Values estimated by a neural network

Zn2SiS4 (space group C2221) was studied in ML-r2SCAN meta-GGA, where its electron effective mass m* equals 0.37 mₑ.